Estimated by a model fitted to DFT

Calculations on Ga on Si's site next to interstitial vanadium (V, which isn't a vacancy) in zinc-blende SiGe [F-43m] (an ordered alloy) with ML-HSE06 hybrid DFT yield a complex binding energy for neutral pair from neutral constituents (positive means attraction) of 1.39 eV. Calculations on As occupying one O site paired with one O atom in an interstitial position at nearest-neighbour distance in polar orthorhombic HfO2 with surrogate HSE06 (remark: shallow levels aren't counted) yield a ε(-1/-3) referenced to the valence band edge of 3.23 eV. With estimated r2SCAN, we obtain for the Fe_Si–V_Si complex in the 0 charge state in 3C-SiC an activation energy for migration of 5.08 eV. With estimated HSE06, we obtain for a complex of Ba at a site normally held by B and Cd at a site normally held by B at nearest-neighbour separation in h-BN [P63/mmc] a binding energy with the Fermi level at mid-gap of 0.53 eV. With ML-estimated HSE06, we obtain for interstitial Li beside Si substituting for Sb in zinc-blende GaSb a reaction energy gain for Si_Sb(-1) + Li_i(+1) → Si_Sb–Li_i(0) of 0.26 eV. With ML-estimated HSE06, we obtain for Be on Si's site next to a vacancy of O in α-quartz SiO2 (remark: shallow levels aren't counted) a thermodynamic charge transition level (0/-1) from the valence band of 4.52 eV. With ML-HSE06, we obtain for As on N's site next to Hf on Ga's site in wurtzite GaN a reaction energy gain for As_N(0) + Hf_Ga(+1) → As_N–Hf_Ga(+1) of -0.17 eV. Calculations on Be on interstitial sites carrying total charge +2 in fluorite CaF2 with ML-r2SCAN yield a kinetic barrier to long-range diffusion of 0.93 eV. With estimated r2SCAN, we obtain for interstitial Ru in charge state +1 in TiO2 (anatase) a migration energy of 1.33 eV. Calculations on Cl on the O site next to a Fe_i interstitial in rock-salt MgO with surrogate HSE06 yield a binding energy (Fermi level at the conduction band's bottom) of 0.24 eV. With ML-r2SCAN, we obtain for the +1 state of interstitial Ga in Cu2O [Pn-3m] (cuprite) a kinetic barrier to long-range diffusion of 0.65 eV. Calculations on Si occupying one As site and the Na_i defect side by side in zinc-blende BAs with ML-estimated HSE06 yield a binding energy (positive if they attract) (between neutral defects) of 2.44 eV. With estimated HSE06, we obtain for a H_i interstitial beside interstitial copper in diamond (remark: shallow levels aren't counted) a distance of the +1/0 level below the conduction band of 3.75 eV. With estimated HSE06, we obtain for a complex of interstitial Li and a Li interstitial in silicon a defect-pair binding energy for Li_i(+1) + Li_i(+1) → Li_i–Li_i(+2) of -0.39 eV. With ML-HSE06, we obtain for rhenium replacing a zirconium atom beside aluminum at a zirconium site in Hf0.5Zr0.5O2 in hafnia's polar orthorhombic form, with Hf and Zr in alternate (001) planes a binding energy associated with Al_Zr(-1) + Re_Zr(+1) → Al_Zr–Re_Zr(0) of 0.26 eV. Calculations on Sr on the Si site next to interstitial N in Si2N2O [Cmc21] with surrogate HSE06 (remark: shallow levels aren't counted) yield a ε(-2/-3) − E_V of 4.65 eV.